Surrogate-model predictions

crystal	functional	remark	work of separation [J/m²]
SiO₂(001) (I-42d)/rhombohedral InSe(0001)	surrogate r2SCAN+rVV10	-	0.6
orthorhombic CrB(010)/monoclinic TaSe₃(001)	surrogate r2SCAN+rVV10	-	2.2
Ba(110)–Mn5Si3-type Ti₅Si₃(10−10) interface	surrogate r2SCAN+rVV10	this method has passed no lab check, and failed one on pairs that react	1.9
I4/m Ti5Se4(110) on Pm-3m LuMg(100)	surrogate r2SCAN+rVV10	-	1.8
β′-NbRu(110)/orthorhombic Nb₂B₃(111)	surrogate r2SCAN+rVV10	-	4.4
cubic BaMoO₃(100)/hexagonal MoC(10-10)	surrogate r2SCAN+rVV10	-	3.2
hexagonal Y₅Ge₃(10-10)/C15 YRh₂(110)	surrogate r2SCAN+rVV10	-	3.5
cubic Nb₃Al₂C(100)/tetragonal YB₄(001)	surrogate r2SCAN+rVV10	-	4
zinc-blende ZnTe(110)/rhombohedral KPrS₂(10-14)	surrogate r2SCAN+rVV10	-	0.4
CsCl-type TmTl(100)/B2 VTc(111)	surrogate r2SCAN+rVV10	-	3.6
cubic ZrB₁₂(100)/B2 HoMg(110)	surrogate r2SCAN+rVV10	-	3.6
cubic CoAl(110)/β-PbF₂(110)	surrogate r2SCAN+rVV10	this method failed a lab check: work of separation	1.2
C40 TaGe₂(10-10)/zinc-blende ZnTe(110)	surrogate r2SCAN+rVV10	this method failed a lab check: work of separation	1.1
hexagonal GaN(11-20)/tetragonal BaO₂(001)	surrogate r2SCAN+rVV10	-	1.4
Fd-3m NdMg2(111) on Fm-3m Au(100)	surrogate r2SCAN+rVV10	-	3
hexagonal C(0001)/CsCl-type TbZn(110)	surrogate r2SCAN+rVV10	-	1.1